At the ML-r2SCAN level, Y2O2(PtN2) in P-3m1 (at 300 K) shows a lattice contribution to thermal conductivity in the isotopically pure limit of 16.1 W/m·K.